# Estimates from a network trained on simulations for real and hypothetical materials

We ran ML-r2SCAN+rVV10 on C4H4Li2O6 (space group Cc) and found that its modulus of elasticity is 42.7 GPa.